Machine-learning estimates, not calculations

Within surrogate hybrid DFT (HSE06), a silicon monovacancy complexed with substitutional indium on the carbon site in 4H-silicon carbide (space group #186) (remark: shallow levels aren't counted) is found to have a transition level above valence band (+2/+1) of 0.15 eV. Within surrogate hybrid DFT (HSE06), substitutional magnesium on the hafnium site complexed with substitutional lutetium on the hafnium site in monoclinic hafnium oxide (space group #14) (remark: shallow levels aren't counted) is found to have a transition level above valence band (0/-1) of 0.94 eV. An aluminum monovacancy complexed with substitutional carbon on the oxygen site in α-alumina (space group #167) was studied in estimated hybrid DFT (HSE06), where its binding energy (positive if they attract) (C_O(-1) + v_Al(-3) → C_O–v_Al(-4)) equals -1.29 eV.